Surrogate-model predictions

| crystal | space group | case | functional | pair binding energy (isolated defects minus complex) for (O_i–vanadium_i)[2-] from O_i[2-] + vanadium_i[0] [eV] |
|---|---|---|---|---|
| rutile TiO2 | P42/mnm | interstitial O next to interstitial vanadium (V, which isn't a vacancy) | ML-estimated HSE06 | 0.36 |